README: all listed values are machine-learned estimates of what the stated method would give and should not be cited as calculations or measurements. Some random noise has been added.

Note on the Rh(111)/CoSi(001) stack with 0.40 ML of sulfur between the layers (remark: this method has passed no lab check, and failed one on pairs that react): work of separation with ML-estimated r2SCAN+rVV10 is 1.40 J m⁻².
If ML-estimated r2SCAN is used for Pt(111) on Al2SiO5(001) with 0.65 ML of fluorine trapped beneath the film (remark: not checked against measurements), the resulting relaxed work of separation (impurity left on the energetically preferred surface) is about 1.1 J m⁻².
Estimated E<sub>b</sub> (neutral defects, positive means attraction) for the vacancy-manganese pair (v<sub>B</sub>–Mn<sub>B</sub>) in h-BN (No. 194) (ML-estimated HSE06): 3.1 eV.
For the pairing energy (neutral pair from neutral constituents, positive if bound) of a pair made of a bismuth atom occupying a silicon lattice site and a lithium interstitial in zinc-blende Si0.5Ge0.5 (ordered alloy structure), ML-estimated HSE06 yields 0.4 eV.
Q: What is the ML-estimated r2SCAN best-site segregation energy (interface minus semiconductor interior) for interstitial lithium located at the Si(111)/Rh boundary (remark: an idealized interface)? A: -1.22 eV.
Checked the ML-estimated HSE06 E$_{b}$ (neutral defects, positive if bound) for a Co atom occupying an In lattice site paired with a Te atom occupying an As lattice site in CuAu-I ordered In$_{0.5}$Ga$_{0.5}$As (ordered alloy) and got about 0.4 eV.
ML-estimated HSE06 | As on Al's site next to interstitial Mo in wurtzite AlN (P63mc) | association energy (neutral pair from neutral constituents, isolated defects minus complex) | 1.2 eV
For a system consisting of Ir(111) on tetragonal zirconia-type ZrO2(101) with silicon at an areal density of 11.0 nm^-2 trapped beneath the film (remark: this method failed a lab check: a work of adhesion's change between two substrates), the ML-estimated r2SCAN+rVV10 relaxed work of separation (impurity left on the energetically preferred surface) is 1.5 J m⁻².
For Co on Si's site next to interstitial W in diamond cubic Si (Fd-3m), ML-estimated HSE06 gives the Eb (energy cost of separating the pair) for neutral pair from neutral constituents as about 2.5 eV.
